Rough figures, taken from calculations and perturbed at random

The V_As defect and C substituting for As on neighbouring sites in zinc-blende AlAs (F-43m) was studied in approximate HSE06, where its stabilization energy of the pair in C_As(-1) + v_As(+1) → C_As–v_As(0) equals 0.26 eV.